Surrogate-model predictions

Task: estimate the surrogate r2SCAN+rVV10 result for FeAs2(010) covered by Zr3GeO8(101).
Answer: ideal work of separation 0.74 J/m2

Task: estimate the surrogate r2SCAN+rVV10 result for Sr2Nb2O7(010) covered by CuCrO2(1-102).
Answer: ideal work of separation 0.96 J/m2

Task: estimate the surrogate r2SCAN+rVV10 result for ScNiBi(100) covered by ZnTe(110).
Answer: ideal work of separation 0.91 J/m2

Task: estimate the surrogate r2SCAN+rVV10 result for Ho(10-11) covered by PdCoO2(0001).
Answer: ideal work of separation 5.9 J/m2

Task: estimate the surrogate r2SCAN+rVV10 result for I4/mmm TiH2(101) on R-3m Sr2NI(11-20) (remark: this method failed a lab check: work of separation).
Answer: ideal work of separation 0.84 J/m2

Task: estimate the surrogate r2SCAN+rVV10 result for Si2CN4(100) covered by PdGa(110) (remark: this method failed a lab check: work of separation).
Answer: ideal work of separation 1.23 J/m2

Q: What does surrogate r2SCAN+rVV10 give for Fm-3m Tl2PtCl6(111) on P3121 BaZnO2(10-10)?
A: The ideal work of separation is 0.57 J/m2.

Task: estimate the surrogate r2SCAN+rVV10 result for MgCN2(01-12) covered by triclinic HfZrO4(101) [baddeleyite (-101)].
Answer: ideal work of separation 1.58 J/m2

Task: estimate the surrogate r2SCAN+rVV10 result for CsAu(110) covered by Sn(110) (remark: this method failed a lab check: work of separation).
Answer: ideal work of separation 0.71 J/m2

Q: What does surrogate r2SCAN+rVV10 give for CaAl4O7(100) covered by Cu3Sn(001) (remark: this method failed a lab check: work of separation)?
A: The ideal work of separation is 0.74 J/m2.

Q: What does surrogate r2SCAN+rVV10 give for LaTaO4(100) covered by NiGe(101) (remark: this method failed a lab check: work of separation)?
A: The ideal work of separation is 1.02 J/m2.

Task: estimate the surrogate r2SCAN+rVV10 result for HfB2(0001) covered by Cr3C2(101).
Answer: ideal work of separation 5.51 J/m2

Q: What does surrogate r2SCAN+rVV10 give for ZnAl2O4(100) covered by Y2BiO2(001) (remark: this method failed a lab check: work of separation)?
A: The ideal work of separation is 2.97 J/m2.

Task: estimate the surrogate r2SCAN+rVV10 result for Ce(111) bonded to Ti-terminated Ti2GaC(0001) (remark: this method has passed no lab check, and failed one on pairs that react).
Answer: ideal work of separation 3 J/m2

Q: What does surrogate r2SCAN+rVV10 give for Zr3Si(100) covered by PrCd(110)?
A: The ideal work of separation is 2.49 J/m2.

Task: estimate the surrogate r2SCAN+rVV10 result for ScAuSn(110) covered by TbHg(110) (remark: this method failed a lab check: work of separation).
Answer: ideal work of separation 2.17 J/m2

Task: estimate the surrogate r2SCAN+rVV10 result for Pm-3m CuAu3(110) on Fm-3m VN(100).
Answer: ideal work of separation 1.73 J/m2

Task: estimate the surrogate r2SCAN+rVV10 result for NiSi2(110) covered by ZrMo2(111).
Answer: ideal work of separation 4.16 J/m2

Task: estimate the surrogate r2SCAN+rVV10 result for Ti3AlC2(0001) covered by Be(10-11).
Answer: ideal work of separation 4.24 J/m2

Q: What does surrogate r2SCAN+rVV10 give for RbNdSe2(10-14) covered by PbSe(110)?
A: The ideal work of separation is 0.49 J/m2.

Q: What does surrogate r2SCAN+rVV10 give for ThOS(001) covered by PrHg(111) (remark: this method failed a lab check: work of separation)?
A: The ideal work of separation is 1.12 J/m2.

Q: What does surrogate r2SCAN+rVV10 give for fcc Co(110) covered by TbHg(111)?
A: The ideal work of separation is 3.37 J/m2.

Task: estimate the surrogate r2SCAN+rVV10 result for Fm-3m Rb2O(111) on F-43m BeTe(111)B.
Answer: ideal work of separation 1.21 J/m2

Task: estimate the surrogate r2SCAN+rVV10 result for Ir(111) covered by Ti9Se2(010).
Answer: ideal work of separation 3.95 J/m2

Task: estimate the surrogate r2SCAN+rVV10 result for hexagonal CdSe(10-10) covered by tetragonal ZrO2(001).
Answer: ideal work of separation 0.79 J/m2

Q: What does surrogate r2SCAN+rVV10 give for Hf2N2S(0001) covered by LaPb3(111) (remark: this method failed a lab check: work of separation)?
A: The ideal work of separation is 1.18 J/m2.

Task: estimate the surrogate r2SCAN+rVV10 result for P4/mbm Mo3B2(201) on P-3m1 TiSe2(0001).
Answer: ideal work of separation 1.36 J/m2

Q: What does surrogate r2SCAN+rVV10 give for Ge4As2Te7(0001) covered by rhombohedral Ga2O3(0001)?
A: The ideal work of separation is 0.48 J/m2.

Q: What does surrogate r2SCAN+rVV10 give for AgGaSe2(101) covered by Cr3C2(001) (remark: this method failed a lab check: work of separation)?
A: The ideal work of separation is 2.26 J/m2.

Q: What does surrogate r2SCAN+rVV10 give for Ba2ZnBi2(010) covered by Pb(100) (remark: this method failed a lab check: work of separation)?
A: The ideal work of separation is 0.71 J/m2.

Task: estimate the surrogate r2SCAN+rVV10 result for Zr5Al3C(10-10) covered by Ti3AlC(100).
Answer: ideal work of separation 3.2 J/m2

Q: What does surrogate r2SCAN+rVV10 give for LiOH(001) covered by TbZn(110) (remark: this method failed a lab check: work of separation)?
A: The ideal work of separation is 0.86 J/m2.